- Pm-3m YMg(111) on Pnnm RuAs2(001): ML-r2SCAN+rVV10 with HSE06 band edges (remark: this method failed a lab check) Schottky barrier Φn 0.6 eV
- Ti2AlN (0001)/Ba3V2O8 (0001) Schottky contact: ML-r2SCAN+rVV10 with HSE06 band edges (remark: this method failed a lab check) Schottky barrier Φn 0.4 eV